{"compound": "hexagonal NiSb(101̄0) on top of tetragonal Bi₂O₂Se(103)", "method": "ML-r2SCAN+rVV10", "remark": "this method failed a lab check", "ideal work of separation (W_sep) [J m-2]": 0.6}